Calculated results with some random noise added

{"formula": "4H-SiC", "case": "C on Si's site next to Mg on Si's site", "xc": "approximate HSE06", "binding energy (positive if they attract) (Fermi level at mid-gap) [eV]": -0.16}
{"formula": "monoclinic HfO2", "case": "1NN complex of the C_O substitutional defect with substitutional Mg on the Hf site", "xc": "approximate HSE06", "binding energy (positive if they attract) (C_O(0) + Mg_Hf(-2) → C_O–Mg_Hf(-2)) [eV]": 0.64}
{"formula": "diamond cubic Si", "sg": "Fd-3m", "case": "Au_Si-P_Si pair", "xc": "approximate HSE06", "binding energy (positive if they attract) (Au_Si(-1) + P_Si(+1) → Au_Si–P_Si(0)) [eV]": 1.31}
{"formula": "InGaZnO4", "sg": "P2/m", "case": "In vacancy beside N replacing an O atom, an ordered alloy", "xc": "approximate HSE06", "remark": "the host may rearrange around v_In(0)", "neutral-state association energy [eV]": 3.24}
{"formula": "monoclinic ZrO2", "sg": "P21/c", "case": "Y substituting for Zr paired with C at a site normally held by O at nearest-neighbour distance", "xc": "approximate HSE06", "binding energy (attraction positive) for C_O(+3) + Y_Zr(-1) → C_O–Y_Zr(+2) [eV]": 1.15}
{"formula": "quartz-type GeO2", "case": "1NN complex of Al at a site normally held by Ge with one F atom in place of a host O atom", "xc": "approximate HSE06", "neutral-state association energy [eV]": 5.44}
{"formula": "zinc-blende GaAs", "sg": "F-43m", "case": "nearest-neighbour pair of a single Ga vacancy and an interstitial Li atom", "xc": "approximate HSE06", "remark": "the atom fills the vacancy; v_Ga can rearrange into a lower defect", "binding energy with the Fermi level at mid-gap [eV]": 2.54}
{"formula": "bixbyite In2O3", "case": "Si on In's site next to Sn on In's site", "xc": "approximate HSE06", "binding energy with the Fermi level at the host's own trapped hole's level [eV]": -0.39}